Estimates, from a fitted model

Columns: ML-estimated heat of formation [eV/atom]; ML-estimated Young's modulus [GPa]; ML-estimated total thermal conductivity [W/(m K)]
TbNa₃F₆ | -3.56 62 2.34
Rb2NaSmCl6 | -2.43 25.9 0.83
CuPdF₆ [R3̄] | -1.54 54 2.75
zirconium monogermanide | -0.92 192 16.2
dipotassium hexafluorostannate | -2.98 34.3 2.62
NaSiNO | -1.97 156 7.2
Ti0.9Mn0.1C0.97 | -0.90 449 27.1
Hg₃Rh | -0.06 62 19.7
potassium hexachloroplumbate(IV) | -1.51 15.7 0.80
Dy₅Sb₃ | -1.11 97 5.8
Al3Sc0.37Hf0.63 | -0.44 188 47.0
Cu₁₅Ge₄ [I4̄3d] | -0.03 136 42.9
Hf4Sn | -0.35 145 12.4
Cr₂Au | 0.03 177 28.5
Ca2GeS4 | -1.60 53 2.40
BaPO₃ | -3.09 71 2.62
ErBrO | -3.28 67 3.73
Cs₂TiPI₉ | -0.89 12.8 0.323
GdSbO₃ | -2.67 92 2.21
K₂RuF₆ | -2.57 36.7 1.60
Al₁.₅Ga₀.₅S₃ [R3̄c] | -1.21 121 2.18
Zn₀.₀₅Cu₁.₉₅PHO₅ | -1.60 87 2.68
NaCPO | -0.83 23.7 3.31
HfFe | -0.29 239 57
Cs2Te3 | -0.86 20.8 0.59
calcium dioxide | -2.26 138 5.5
Ba₂MgN₂ | -0.70 57 1.48
LiRh3Al9 | -0.65 186 22.5
Y₃B₅O₁₂ | -3.31 263 10.5
Sc3FeO6 | -3.34 216 7.8
Ca₂B | -0.24 37.0 28.9
AlZnNiRh | -0.65 210 86